To the reader: each result here is what a machine-learned model estimates the named functional would give, not a calculation or measurement. Some random noise has been added.

Going by ML-estimated HSE06, the association energy (> 0 is attractive) for neutral defects for vanadium on a lattice site adjacent to Zn on a lattice site in diamond cubic Si (Fd-3m, no. 227) should be about 1.79 eV.
With exchange and correlation described by ML-estimated r2SCAN, the relaxed separation energy per unit area for Rh(111) on β-gallia-type Ga2O3(100) with chlorine at a coverage of 0.56 ML where the two meet (remark: not checked against measurements) is 0.1 J m⁻².
Using ML-estimated HSE06, we find that the sequential binding energy (energy with which the preformed neutral cluster holds one further neutral interstitial) for the Pd_i defect trapped by a monovacancy with one Zn substituted in its first shell in diamond-cubic Ge (Fd-3m) is 3.1 eV.
Using ML-estimated r2SCAN+rVV10, we find that the interfacial work of separation for the NiAl(110)/ε-TaN-type TaN(11-20) stack with chlorine at 13.4 atoms per nm² between the layers (remark: this method has passed no lab check, and failed one on pairs that react) is 1.3 J m⁻².
Within ML-estimated HSE06, the pair binding energy for neutral pair from neutral constituents (isolated defects minus complex) for the complex formed by Pd on the Ge site and B on the Ge site (PdGe–BGe) in zinc blende SiGe (F-43m, an ordered alloy) comes to 0.2 eV.
The ML-estimated HSE06 value of the binding energy (positive if they attract) (between neutral defects) for a gallium dopant on a strontium site complexed with a manganese dopant on a titanium site in tetragonal TiSrO<sub>3</sub> is 4.0 eV.
The ML-estimated r2SCAN work of separation (relaxed separated slabs minus the joined interface, per unit area, with the impurity on its preferred side) for Ir(001) on Bi2O3(010) with chlorine at 3/4 monolayer coverage where the two meet (remark: not checked against measurements) is 0.1 J m⁻².
In the ML-estimated r2SCAN description of a film of Al(001) on LiF(001) with sulfur at 1 monolayer coverage at the interface (remark: not checked against measurements), the film-substrate work of separation (including relaxation, with the impurity remaining on the surface where it is more stable) is about 0.03 J m⁻².
For a vacancy with three B on neighbouring lattice sites in Ge after capturing interstitial tantalum, the ML-estimated HSE06 interstitial trapping energy (energy before capture minus energy after, neutral charge states throughout) is 5.08 eV.
In the ML-estimated r2SCAN+rVV10 description of the Nb(110)/TiN(110) interface after the addition of hydrogen at 0.27 monolayer coverage (remark: this method has passed no lab check, and failed one on pairs that react), the relaxed work of separation is about 3.6 J m⁻².
ML-estimated r2SCAN | baddeleyite-type HfO2(001) covered first with 2.5 atoms of nitrogen per square nanometre and then with Ru(0001) (remark: not checked against measurements) | relaxed work of separation | 1.2 J m⁻²
